Machine-learning estimates, not calculations

Q: What does estimated HSE06 give for N_O–As_O in monoclinic HfO₂ [P2₁/c] (remark: shallow levels aren't counted)?
A: The transition level ε(0/+) measured from the VBM is 2.71 eV.